Predictions of a model fitted to DFT for real and hypothetical materials (not calculations).

[an ML model of a dielectric-dependent hybrid+SOC] β-AlGaO3–β-(Al0.75Ga0.25)2O3 heterointerface on a (001) β-Ga2O3 substrate (remark: this method failed a lab check): band offset CBM(β-Al1.5Ga0.5O3) − CBM(β-AlGaO3) = 0.4 eV